| crystal | symmetry | case | theory | remark | result |
|---|---|---|---|---|---|
| amorphous Fe-Co-Zr (32 at.% Co and 25 at.% Zr, balance Fe) | - | - | ML-r²SCAN | a learned potential made the glass | density 7.69 g/cm³ |
| Sr2CeMn2S5 | C2/m, No. 12 | - | ML-HSE06 | - | predicted band gap 2.04 eV |
| zinc tin trioxide (ZnSnO3) | R3c, No. 161 | - | ML-G0W0 with spin-orbit coupling | - | predicted band gap 3.51 eV |
| ZnO(10-10)/MoO3(100) stack | - | - | ML-r²SCAN+rVV10 | this method failed a lab check | work of separation 0.41 J/m² |
| amorphous Sr47Al45Si8 oxide | - | - | an ML model of a learned potential | - | density 3.65 g/cm³ |
| Er(10-10) on top of CaCN2(01-12) | - | - | ML-r²SCAN+rVV10 with HSE06 band edges | this method failed a lab check; 4f levels left out | electron barrier 1.32 eV |
| boron monohydride (BH) | P-3m1, No. 164 | - | ML-r²SCAN+rVV10 | without LO-TO splitting | highest zone-center phonon frequency 3136 cm⁻¹ |
| CdAl2Te4 | I-4, No. 82 | strontium on the tellurium site | ML-HSE06 | further charges may be stable | transition level above valence band (0/-1) 1.83 eV |
| copper(II) tantalate (CuTa2O6) | P21/c, No. 14 | interchange of one Cu atom and one Ta atom, charge: 0 | ML-r²SCAN | - | energy to exchange two nearby atoms 1.67 eV |
| Bi3AsS3 | P21/m, No. 11 | (0 0 1)-oriented surface | ML-r²SCAN+rVV10 | - | surface energy 0.26 J/m² |
| La6Pd2Ag | P-31m, No. 162 | - | ML-r²SCAN | - | resistivity at 300 K 135 μΩ cm |
| InP4 | R-3m | (001) surface | an ML model of the study of adsorption in HSE06+D4 (starting from r²SCAN's structures) | - | adsorption energy of O by HSE06+D4 0.46 eV |
| TiTe2/MoSSe monolayer (S side down) junction | - | - | ML-r²SCAN+rVV10 | - | unrelaxed work of separation 0.28 J/m² |
| GaP0.9375As0.0625/Ge heterojunction grown on AlP0.9375Sb0.0625(001) | - | - | ML-HSE06 + spin-orbit coupling | this method failed a lab check | hole barrier from the first layer into the second -1.15 eV |
| Br in Pd at 650 K | - | - | ML-r²SCAN | - | free energy of segregation to grain boundaries -0.75 eV |
| amorphous Ga82Ag18 oxide | - | - | ML-r²SCAN | a learned potential made the glass | static dielectric constant 12.0 |